These calculated values have been blurred a little, so none is exact.

The approximate r2SCAN value of the upper bound on the migration barrier (within the (0 1 0) plane) for titanium diffusing interstitially in polar orthorhombic HfO2 (Pca21, q=+2, unpaired electrons: 2) (remark: r2SCAN's barrier changed by +0.40 eV from the smaller supercell to the larger, so it may not be converged in the cell's size; If the spin changes on the way, to 0 unpaired electrons, the barrier in r2SCAN could be as low as 2.57 eV) is about 3.00 eV.
System: vacancy-mediated boron diffusion on the silicon sublattice in 4H-SiC (P63mc, q=0, unpaired electrons: 1); functional: approximate r2SCAN; upper bound on the migration barrier (in all three dimensions): about 7.15 eV.
For the upper bound on the migration barrier (in all three dimensions) of phosphorus diffusing interstitially in rutile SnO2 (P42/mnm, q=+5) (remark: r2SCAN's barrier changed by +0.60 eV from the smaller supercell to the larger, so it may not be converged in the cell's size), approximate r2SCAN yields about 3.13 eV.
Approximate r2SCAN predicts the upper bound on the migration barrier (in all three dimensions) for indium diffusing interstitially in rhombohedral LiTaO3 (R3c, q=+3) to be about 3.9 eV.
When vacancy-mediated iron diffusion on the aluminum sublattice in wurtzite AlN (P63mc, q=-3, unpaired electrons: 5) is treated with approximate r2SCAN, the upper bound on the migration barrier (in all three dimensions) is about 2.36 eV.
The value we adopt for the approximate r2SCAN upper bound on the migration barrier (in all three dimensions) of Mg migration by the interstitial mechanism in Ga2O3 (C2/m, β-phase, charge +2) is about 0.67 eV.
Note that the approximate r2SCAN upper bound on the migration barrier (within the (0 0 1) plane) for helium diffusing interstitially in ordered crystalline InGaZnO4 (P2/m, q=0) is about 1.14 eV.
If approximate r2SCAN is used for vacancy-mediated sulfur diffusion on the oxygen sublattice in α-quartz SiO2 (P3221, q=0) (remark: At the highest saddle the closed shell isn't the lowest electronic state), the resulting upper bound on the migration barrier (in all three dimensions) is about 5.19 eV.
Question: For germanium diffusing interstitially in zircon-type HfSiO4 (I41/amd, q=0) (remark: The lowest form's or the saddle's largest moves, in the smaller cell and then in HSE06, add up to over 0.8 Å, so HSE06's value is less sure), what is the upper bound on the migration barrier (in all three dimensions) in approximate r2SCAN? Answer: about 1.89 eV.
